About these data: all values are estimated by a machine-learned model of the named method and are neither calculated nor measured. Some random noise has been added.

What does estimated HSE06 give for the complex binding energy (sum of the two neutral formation energies minus that of the neutral pair) of a pair of adjacent defects in SiGe (F-43m) comprising substitutional Sc on the Si site and Ru substituting for Ge? 1.20 eV.
For reference, the estimated HSE06 binding energy (drop in energy from two distant neutral defects to one neutral pair) for the H_Ge substitutional defect and one Ta atom in place of a host Ge atom side by side in Ge is 2.42 eV.
The total neutral-cluster binding energy for the dopant-decorated vacancy Si3BiV in Ge, according to estimated HSE06, is 2.2 eV.
Based on estimated HSE06, the binding energy (cost of moving the two defects far apart, all species neutral) for a defect pair in Ge (Fd-3m) with substitutional H on the Ge site next to substitutional In is estimated at about 1.2 eV.
The entry for the first-neighbour pair formed by the Co-on-Si substitution and the S-on-Si substitution in SiGe, ordered as zinc blende (the real alloy is random) records the estimated HSE06 neutral complex binding energy as about 1.9 eV.
Evaluating the pairwise binding energy for Nb on the Si sublattice and Hf substituting for Si in adjacent positions in the SiGe lattice (remark: all defects neutral) with estimated HSE06 gives 0.4 eV.
The entry for the dopant-decorated vacancy NC2V in silicon (remark: all defects neutral) records the estimated HSE06 total binding energy as 3.39 eV.
Result for a pair of adjacent defects in SiGe, ordered as zinc blende (the real alloy is random) comprising a single Al interstitial and substitutional Y on the Ge site, estimated HSE06 level, pair dissociation energy (energy needed to split the neutral pair into isolated neutral defects): 2.6 eV.
Based on estimated HSE06, the defect-pair binding energy for germanium with a single C atom replacing Ge sitting right next to a substitutional W atom (remark: all defects neutral) is estimated at about 1.43 eV.
With estimated HSE06, the total binding energy (neutral cluster relative to all its separate neutral parts, positive if bound) for a cluster of two Zn and one P substituted next to a vacancy in silicon is 5.2 eV.
In the estimated HSE06 description of the first-neighbour pair formed by Cu substituting for Ge and Br occupying one Si site in SiGe (F-43m), the pair binding energy (energy of the isolated neutral defects minus that of the neutral pair) is 2.61 eV.
The estimated HSE06 data give the pairwise binding energy for the H_i defect as a nearest neighbour of substitutional Re on the Ge site in SiGe, ordered as zinc blende (the real alloy is random) (remark: all defects neutral) as 2.07 eV.
